Calculated results with some random noise added

HfO2 (P21/c), Ar migration by the interstitial mechanism, monoclinic, charge 0
functional: approximate r2SCAN meta-GGA
migration energy in the (1 0 0) plane: 2.2 eV

4H-SiC (P63mc), P on C's site next to interstitial H
functional: approximate HSE06 hybrid DFT
transition level (2+/0) above E$_{v}$: 1.41 eV

alpha-quartz SiO2 (P3221), Zr on Si's site
functional: approximate HSE06 hybrid DFT
acceptor level (0/−) below E$_{c}$: 0.13 eV

wurtzite AlN (P63mc), Ge on Al's site next to S on N's site
functional: approximate HSE06 hybrid DFT
association energy (Fermi energy at the conduction band edge, isolated defects minus complex): 0.99 eV